Within ML-r2SCAN, MgInKF6 (space group P312) is found to have a high-frequency dielectric constant ε_∞ of 1.9.
Within ML-HSE06, Ag2CaSiO4 (space group Fmm2) is found to have a high-frequency dielectric constant ε_∞ of 3.6.
Within ML-r2SCAN+U and HSE06, NaCdGaF6 (space group P-31c) is found to have a high-frequency dielectric constant ε_∞ of 2.1.
Fr3CsSe4Cl3O8F (space group C2) was studied in ML-HSE06, where its high-frequency dielectric constant ε_∞ equals 2.7.
Within ML-HSE06, Rb3AlP2 (space group Ibam) is found to have a high-frequency dielectric constant ε_∞ of 5.3.
NaLaPdO3 (space group Pnma) was studied in ML-r2SCAN, where its ion-clamped dielectric constant (r²SCAN) equals 5.3.
Within ML-r2SCAN, CdScOP (space group Pca2_1) is found to have a high-frequency dielectric constant ε_∞ of 7.9.
Within ML-HSE06, CuMoO4 (space group P2/c) is found to have a high-frequency dielectric constant ε_∞ of 5.5.
Within ML-HSE06, CVN3 (space group I2_12_12_1) is found to have a high-frequency dielectric constant ε_∞ of 9.
FrGeON (space group Cmce) was studied in ML-r2SCAN, where its high-frequency dielectric constant ε_∞ equals 3.6.
Within ML-r2SCAN and r2SCAN+rVV10, Al4GaSiSe7 (space group P-4m2) is found to have a high-frequency dielectric constant ε_∞ of 6.0.
Gd3In5O12 (space group C2) was studied in ML-HSE06, where its high-frequency dielectric constant ε_∞ equals 4.0.
CdMnAl4S8 (space group P-4) was studied in ML-r2SCAN, where its ion-clamped dielectric constant (r²SCAN) equals 4.7.
Mg2CdO3 (space group I4/mmm) was studied in ML-r2SCAN, where its ion-clamped dielectric constant (r²SCAN) equals 3.8.
Within ML-r2SCAN, Tl2SiTeO6 (space group P-31c) is found to have an ion-clamped dielectric constant (r²SCAN) of 4.0.
Al5Ga6B4N15 (space group Pca2_1) was studied in ML-r2SCAN, where its high-frequency dielectric constant ε_∞ equals 4.7.